# Neural-network predictions for known or invented materials (not simulated directly)

- a-Hf0.89Ge0.11Ox: ML-r²SCAN with HSE06's shift (remark: a learned potential made the glass; this method failed a lab check) predicted band gap energy by the Tauc method 5.36 eV
- amorphous Ni58Ge42 oxide: ML-r²SCAN with HSE06's shift (remark: a learned potential made the glass; this method failed a lab check) predicted band gap energy by the Tauc method 3.89 eV
- a-Te0.62Si0.28Sb0.1: ML-r²SCAN with HSE06's shift (remark: a learned potential made the glass; this method failed a lab check) predicted band gap energy by the Tauc method 1.12 eV
- a-Te0.57Ge0.25As0.18: ML-r²SCAN with HSE06's shift (remark: a learned potential made the glass; this method failed a lab check) predicted band gap energy by the Tauc method 0.62 eV
- a-Ga0.77Lu0.23Ox: ML-r²SCAN with HSE06's shift (remark: a learned potential made the glass; this method failed a lab check) predicted band gap energy by the Tauc method 3.71 eV
- a-Se0.62Te0.3Ge0.08: ML-r²SCAN with HSE06's shift (remark: a learned potential made the glass; this method failed a lab check) predicted band gap energy by the Tauc method 0.98 eV
- amorphous Ta53Hf47 oxide: ML-r²SCAN with HSE06's shift (remark: a learned potential made the glass; this method failed a lab check) predicted band gap energy by the Tauc method 4.81 eV
- a-Se0.55Ge0.31P0.14: ML-r²SCAN with HSE06's shift (remark: a learned potential made the glass; this method failed a lab check) predicted band gap energy by the Tauc method 1.33 eV